Task: estimate the ML-r2SCAN meta-GGA result for Fe69B22Hf9 glass (remark: a learned potential made the glass).
Answer: mass density 8.5 g/cc

Q: What does ML-HSE06 hybrid DFT give for Ag vacancy in Ag2GaISe2S2 (C2) (remark: further charges may be stable)?
A: The acceptor ionization energy (0/-) is 0.1 eV.

Q: What does ML-r2SCAN with HSE06 band edges give for a Hf5Si3/Si(001) Schottky junction, with interfacial Ba (remark: this method failed a lab check)?
A: The electron injection barrier is 0.2 eV.

Q: What does ML-r2SCAN+U give for Ni7V4O15 (P2_12_12) (remark: without LO-TO splitting)?
A: The top zone-centre optical mode is 781 cm-1.

Q: What does ML-r2SCAN meta-GGA give for Mn2Pd3Pt3 (Pmmm)?
A: The modulus of rigidity (G) is 73 GPa.

Task: estimate the ML model of a dielectric-dependent hybrid + spin-orbit coupling result for the β-In0.5Ga1.5O3–β-Al0.75Ga1.25O3 heterointerface, coherently strained to (−201)-oriented β-In0.25Ga1.75O3 (remark: this method failed a lab check).
Answer: valence-band offset (first layer minus the second layer) 0.3 eV

Task: estimate the ML-r2SCAN meta-GGA result for Au4PdCuZn3Ti7 (R-3m).
Answer: Drude plasma frequency 2.5 eV

Task: estimate the ML-r2SCAN meta-GGA result for IrGa on Si(110), with segregated Te.
Answer: specific interfacial energy 0.2 J/m^2

Task: estimate the ML-r2SCAN meta-GGA result for Fe18Ga2MnTi12Sc3 (P3).
Answer: formation energy -0.2 eV/atom

Task: estimate the ML-r2SCAN meta-GGA result for amorphous Fe67Mn22Ta11 (remark: a learned potential made the glass).
Answer: mass density 8.9 g/cc

Q: What does ML-HSE06 hybrid DFT give for the point defect N_{S} in Fe3Tl2S4 (Ibam) (remark: further charges may be stable)?
A: The acceptor ionization energy (0/-) is 0.4 eV.

Task: estimate the ML-r2SCAN meta-GGA result for Zn13Se2 (P-1).
Answer: B_0 63 GPa

Task: estimate the ML-RPBE result for an Al2Cu5(1 3 1) slab (Cccm).
Answer: DFT-RPBE adsorption energy E_ads of C 3.3 eV

Q: What does ML-r2SCAN with HSE06's shift give for amorphous Ca28Te45S27 (remark: a learned potential made the glass; this method failed a lab check)?
A: The predicted Tauc gap energy E_T is 1.3 eV.

Q: What does ML-r2SCAN+rVV10 give for U3Tl7Te6H2N3O25 (P21/c)?
A: The effective hole mass is 6 m0.

Task: estimate the ML-r2SCAN meta-GGA result for Ga4MnHf3F26 (P2_12_12) (remark: without LO-TO splitting).
Answer: top zone-centre optical mode 702 cm-1

Task: estimate the ML model of a dielectric-dependent hybrid + spin-orbit coupling result for the BaHf0.75Ti0.25O3–KNbO3 heterointerface, coherently strained to (001)-oriented YInO3 (remark: this method failed a lab check).
Answer: conduction-band offset (second layer minus the first layer) -1.3 eV

Task: estimate the ML-r2SCAN+U result for UInRbCl6 (P-31c).
Answer: formation energy -1.9 eV/atom

Task: estimate the ML-r2SCAN with HSE06 band edges result for the point defect P_{S} in CaSiAs2S6 (Cm) (remark: further charges may be stable).
Answer: acceptor ionization energy (0/-) 1.3 eV

Q: What does ML-r2SCAN+rVV10 give for amorphous Ge5Se89Te6 (remark: a learned potential made the glass)?
A: The mass density is 4.3 g/cc.

Task: estimate the ML-HSE06 hybrid DFT result for Ag6SrF8 (R-3).
Answer: high-frequency dielectric constant ε_∞ 3.0

Task: estimate the ML-r2SCAN meta-GGA result for Si9O3N10 (Pban).
Answer: lattice contribution to the thermal conductivity at 300 K (directional average, single isotope per element, r2SCAN + BTE) 74 W/mK

Task: estimate the ML-r2SCAN with HSE06 band edges result for the point defect Nb_{P} in Mo2O11P2 (P2_1/m) (in the growth that favours it most) (remark: further charges may be stable).
Answer: defect formation energy at mid-gap 1.4 eV

Task: estimate the ML-HSE06 hybrid DFT result for the point defect Au_{Se} in Al2TeSe2 (Cmc2_1) (remark: further charges may be stable).
Answer: donor level (+/0) above E_v 0.9 eV